bilayer NbOCl2 was studied in ML-r²SCAN+rVV10 (remark: this method failed a lab check), where its work of separation equals 0.22 J/m². Within ML-r²SCAN+rVV10, BL AuNb$_{2}$ (remark: this method failed a lab check) is found to have a work of separation of 0.43 J/m². Within ML-r²SCAN+rVV10, BL Sn$_{2}$SbTe$_{2}$ (remark: this method failed a lab check) is found to have a work of separation of 0.38 J/m². BL Bi$_{2}$Te$_{2}$S was studied in ML-r²SCAN+rVV10 (remark: this method failed a lab check), where its work of separation equals 0.29 J/m².